Approximate values from a learned model for possibly hypothetical materials (not simulated directly):

With ML-r2SCAN+rVV10, we obtain for Ni9H16C9N2O4 (space group P-1) a hole mass of 5.2 m_e.